Surrogate-model predictions

Q: What does surrogate r2SCAN+rVV10 give for C2/m CuAl(10-1) on Fm-3m Pd(100)?
A: The work of separation is 4.48 J/m2.

Q: What does surrogate r2SCAN+rVV10 give for Sc2C(0001) [P-3m1] on TiRu(111) [Pm-3m]?
A: The work of separation is 3.54 J/m2.

Q: What does surrogate r2SCAN+rVV10 give for Pm-3m LaCd(110) on P-6m2 ZrTe(11-20)?
A: The work of separation is 1.57 J/m2.

Q: What does surrogate r2SCAN+rVV10 give for Na2S(111) [Fm-3m] on SrMg2Sb2(0001) [P-3m1]?
A: The work of separation is 1 J/m2.